compound; space group; case; functional; remark; result
CuSbSeCl; P2_1/c, #14; -; ML-r2SCAN+rVV10; without LO-TO splitting; maximum zone-center phonon frequency (no LO-TO splitting) 249 1/cm
mercuric tellurite; P-1, #2; mercury–oxygen anti-site defect pair, charge: 0; ML-r2SCAN meta-GGA; -; total energy change on exchanging the positions of two nearby atoms 3.6 eV
AuK4TlP2; P6_3/mmc, #194; -; ML-r2SCAN+rVV10; -; me* 0.4 mₑ
CuLu3Ca2F15; C2/c, #15; at 300 kelvin; ML-r2SCAN meta-GGA; -; lattice thermal conductivity without isotope scattering 1.8 W/mK
TmAgSe2; P212121; Zr on Tm's site; ML-r2SCAN with HSE06 band edges; "further charges may be stable; 4f levels left out"; E(1+/0) - E_VBM 1.3 eV
PtBeBa3O6; R-3c, #167; missing O atom (V_O); ML-DD-RSH-CAM; further charges may be stable; E(1+/0) - E_VBM 2.1 eV
PrNb2Ge2; I4/mmm; (105) surface; ML-GGA-PBEsol; -; surface energy σ 1.8 J/m2
Sn3ZnLa3; Cmcm, #63; (021) slab; ML-r2SCAN meta-GGA; -; surface energy σ 0.8 J/m2
AlBeCdAuTe4; I-4, #82; temperature: 300; ML-r2SCAN+rVV10; -; Tr(κL)/3 of the isotopically pure material at 300 K (BTE, r2SCAN functional) 1.0 W/mK
tetragonal CuAu(101) deposited on orthorhombic CaNb2O4(010); -; -; ML-r2SCAN+rVV10 with HSE06 band edges; this method failed a lab check; n-type Schottky barrier 2.0 eV
Co2AsPSe2; Imm2, #44; -; ML-r2SCAN meta-GGA; -; ħω_p 1.4 eV
cubic MgO(100)/cubic Ag2MoO4(110) heterostructure; -; -; ML-r2SCAN+rVV10 with HSE06 band edges; -; VBO (MgO − Ag2MoO4) 0.0 eV